Rough figures, taken from calculations and perturbed at random

bixbyite Sc2O3, magnesium at a scandium site paired with a missing scandium atom by approximate HSE06 (remark: Mg_Sc–v_Sc(+2) can rearrange into a lower defect; the host may rearrange around Mg_Sc–v_Sc(+2); Mg_Sc–v_Sc(+1) can rearrange into a lower defect; the host may rearrange around Mg_Sc–v_Sc(+1)) -> transition level above valence band (+2/+1) 0.16 eV
ferroelectric orthorhombic HfO2, substitutional Ti on the Hf sublattice by approximate HSE06 (remark: the host may rearrange around Ti_Hf(+2)) -> +2/+1 level relative to the VBM 0.6 eV